InCr2W2O3F9 (R32, rhombohedral) was studied in ML-DFT (r2SCAN), where its electronic permittivity by r2SCAN equals 3.75.
Within ML-DFT (r2SCAN), LiAgPd2F6 (R3, rhombohedral) is found to have a bulk modulus of 69 GPa.